Estimates for ideal, clean interfaces

Formula	Functional	Remark	W_sep [J/m^2]
P6/mmm YSi2 (10-10) grown on F-43m BeSe (100)	surrogate r2SCAN+rVV10	this method failed a lab check: work of separation	0.5